Throughout this document, values are a machine-learned model's estimates of what the named functional would produce, not calculations or measurements. Some random noise has been added.

System: a film of CoAl(110) on V-ended VB2(0001) (aluminium diboride structure) with H impurities at 9.4e14 cm⁻² at the interface (remark: this method has passed no lab check, and failed one on pairs that react); functional: ML-r2SCAN+rVV10; relaxed work of separation (cost per unit area of detaching the film, with the impurity on the more favourable face): about 3.18 J/m2.
The predicted relaxed work of separation for Ga(010)/Y2O3(110) (bixbyite structure) with Mn at 0.38 monolayer coverage between film and substrate (remark: not checked against measurements), using ML-r2SCAN, is 1.0 J/m2.
Question: For the first-neighbour pair formed by a single Sc interstitial and a single Sb atom replacing C in 4H-SiC, what is the binding energy (neutral pair relative to its separate neutral parts, positive if bound) in ML-HSE06? Answer: 0.5 eV.
When an added Li atom on top of the layer next to one Cu atom adsorbed on the sheet in monolayer MoSe2 is treated with ML-HSE06, the binding energy (drop in energy from two distant neutral defects to one neutral pair) is 1.1 eV.
The table lists the ML-r2SCAN work of separation (relaxed, with the impurity staying on whichever surface gives the lower energy) for the Ag(111)/W5Si3-type Mo5Si3(101) interface with 9.6e14 H atoms per square centimetre (remark: not checked against measurements) as 1.2 J/m².
For the Zr3Cu4Si2/Si(110) interface with the Li_i defect (remark: an idealized interface), the solute segregation energy (energy with the dopant at its preferred interface site less that with it in the semiconductor) expected from ML-r2SCAN is -1.1 eV.
The entry for interstitial S trapped by a vacant site bordered by four Si in substitutional positions in Ge (remark: all defects neutral) records the ML-HSE06 interstitial trapping energy as 3.4 eV.
As for one Ru atom in an interstitial position sitting between the Hf3Si2 (U3Si2 type) film and the Si(001) surface (remark: an idealized interface), the interfacial segregation energy (energy at the preferred interface site, taking the semiconductor interior as zero) with ML-r2SCAN comes out at -2.56 eV.
The short answer is that the ML-r2SCAN segregation energy per atom (most stable interface position minus a position inside the semiconductor) for Pd at an interstitial site at the buried interface of Er3Si5-covered Si(110) (remark: an idealized interface) is -2.4 eV.
If you need the stepwise interstitial binding energy for the dopant-decorated vacancy Ge2V in silicon with an interstitial Al atom attached (remark: all defects neutral), ML-HSE06 gives 5.8 eV.
The ML-r2SCAN result for the segregation energy per atom (most stable interface position minus a position inside the semiconductor) of one O atom in an interstitial position at the amorphous Sc0.9Al0.1O1.5/Si(001) interface (remark: an idealized interface; a learned potential made the glass) is -1.0 eV.
